# Output of a DFT surrogate (not simulated directly)

- tetragonal Mn2CoSi (space group P4/mmm): ML-r²SCAN E_coh (SOC) 4.28 eV per atom
- amorphous Al67Zr33 oxynitride with 46% N: ML-r²SCAN with HSE06's shift (remark: a learned potential made the glass; this method failed a lab check) refractive index n at λ = 633 nm 2.152
- rhombohedral CdTiCl6 (space group R-3m): ML-r²SCAN+rVV10 theoretical density 3.06 g/cm^3
- CdAlAsSe (space group R3m), N on Se's site, in the growth that favours it most: ML-r²SCAN+rVV10 with HSE06 band edges (remark: further charges may be stable) formation energy E_f of the defect with charge -1 for a Fermi level at the top of the valence band 3.80 eV